# Learned estimates of DFT results for known or invented materials

KSiO2 [P63/mmc] by ML-DFT-r2SCAN => compression modulus 65 GPa
RbMnP [Pnma] by ML-DFT-r2SCAN => compression modulus 32 GPa
CdIn2P4Si [I-4, no. 82] by ML-r2SCAN+rVV10 => compression modulus 77 GPa
Mn2NiTh [Pmm2, no. 25] by ML-DFT-r2SCAN => compression modulus 87 GPa
AsCu6Ge [Pmm2, no. 25] by ML-r2SCAN+rVV10 => compression modulus 144 GPa
Ca2O8Pd3 [C2/m, no. 12] by ML-r2SCAN+U => compression modulus 130 GPa
GeLaNNi [P4/nmm, no. 129] by ML-DFT-r2SCAN => compression modulus 132 GPa
Mn2N3 [Pbca, no. 61] by ML-DFT-r2SCAN => compression modulus 115 GPa
Ta5Ti [C2/m, no. 12] by ML-DFT-r2SCAN => compression modulus 182 GPa
Ba2MgWO6 [R-3m] by ML-r2SCAN+U => compression modulus 119 GPa
BiO2Rb [P-3m1, no. 164] by ML-r2SCAN+rVV10 => compression modulus 32 GPa
Hf2NiSi5Zr8 [I422, no. 97] by ML-DFT-r2SCAN => compression modulus 136 GPa
GeH32Sn7 [C2/c, no. 15] by ML-r2SCAN+rVV10 => compression modulus 8 GPa
ScCuTiS3 [Cmcm] by ML-DFT-r2SCAN => compression modulus 92 GPa
Al2CrO5 [C2/c, no. 15] by ML-r2SCAN+U => compression modulus 241 GPa
Hg3SeTe2 [P4_2/mmc, no. 131] by ML-r2SCAN+rVV10 => compression modulus 45 GPa